{"compound": "ScYO2F2", "space_group": "R-3m, no. 166", "system": "neutral V_Sc center, Sc-rich growth conditions", "method": "ML-r2SCAN", "defect formation energy [eV]": 14.08}
{"compound": "Ba2Mg2Zn2Ga3P4N3", "space_group": "P-1", "system": "neutral N vacancy, N-rich", "method": "ML-r2SCAN", "defect formation energy [eV]": 2.68}
{"compound": "strontium zinc oxide (Sr3Zn2O5)", "space_group": "Cmcm, no. 63", "system": "neutral V_O center, O-rich growth conditions", "method": "ML-r2SCAN", "defect formation energy [eV]": 4.43}
{"compound": "VW2Ni4Pt2 intermetallic", "space_group": "Immm, no. 71", "system": "neutral Vac_Ni center, Ni-rich growth conditions", "method": "ML-r2SCAN", "defect formation energy [eV]": 2.02}
{"compound": "Mg2Rh5AlTa2 intermetallic", "space_group": "P4/mbm, no. 127", "system": "neutral V_Al center, Al-rich growth conditions", "method": "ML-r2SCAN", "defect formation energy [eV]": 3.30}
{"compound": "Mg2VO7As", "space_group": "Cm, no. 8", "system": "neutral Vac_O center, O-rich growth conditions", "method": "ML-r2SCAN", "defect formation energy [eV]": 2.14}
{"compound": "BiSbS3", "space_group": "R3m, no. 160", "system": "neutral V_Sb center, Sb-rich growth conditions", "method": "ML-r2SCAN+rVV10", "defect formation energy [eV]": 1.85}
{"compound": "Ca7Ga21Pd12Au7 intermetallic", "space_group": "Pmmn, no. 59", "system": "neutral V_Ga center, Ga-rich growth conditions", "method": "ML-r2SCAN", "defect formation energy [eV]": 1.00}